Calculated results with some random noise added

Q: What does approximate HSE06 give for one La atom in place of a host Zr atom paired with the Al-on-Si substitution at nearest-neighbour distance in zircon, ZrSiO4 (remark: Al_Si–La_Zr(+2) can rearrange into a lower defect; the host may rearrange around Al_Si–La_Zr(+2); the host may rearrange around Al_Si–La_Zr(+1))?
A: The distance of the +2/+1 level below the conduction band is 6.46 eV.

Task: estimate the approximate HSE06 result for F on O's site next to F on O's site in orthorhombic Si2N2O.
Answer: E_C − ε(0/-2) 1.87 eV

Q: What does approximate HSE06 give for the V_O-V_O complex in HfO2 (Pca21)?
A: The charge transition level (+1/0) below the conduction band minimum is 1.8 eV.

Q: What does approximate HSE06 give for N on O's site next to Ta on Hf's site in Hf0.5Zr0.5O2 in hafnia's polar orthorhombic form, with Hf and Zr in alternate (001) planes (remark: some electrons of N_O–Ta_Hf(-4) may be the host's own)?
A: The depth of the -2/-4 level below the CBM is 0.62 eV.

Task: estimate the approximate HSE06 result for substitutional C on the Si site with N substituting for O as its nearest neighbour in α-quartz SiO2 (remark: the host may rearrange around C_Si–N_O(+1)).
Answer: transition level below conduction band (+1/0) 5.59 eV

Task: estimate the approximate HSE06 result for the In_Ge-V_Ge complex in germanium.
Answer: energy of the -2/-3 transition below the conduction band bottom 0.41 eV

Q: What does approximate HSE06 give for the Cl-on-O substitution adjacent to one Si atom in place of a host Zr atom in monoclinic ZrO2 (P21/c) (remark: the host may rearrange around Cl_O–Si_Zr(+3))?
A: The charge transition level (+3/+1) below the conduction band minimum is 5.14 eV.

Q: What does approximate HSE06 give for Li on the Zn sublattice next to the Al-on-Zn substitution in InGaZnO4 (P2/m) (an ordered alloy)?
A: The transition level below conduction band (+1/0) is 2.58 eV.

Q: What does approximate HSE06 give for a complex of substitutional La on the Al sublattice and Zn in place of one Al atom in α-Al2O3 (remark: La_Al–Zn_Al(+3) may not be converged; the host may rearrange around La_Al–Zn_Al(+2); the host may rearrange around La_Al–Zn_Al(+3))?
A: The charge transition level (+3/+2) below the conduction band minimum is 8.5 eV.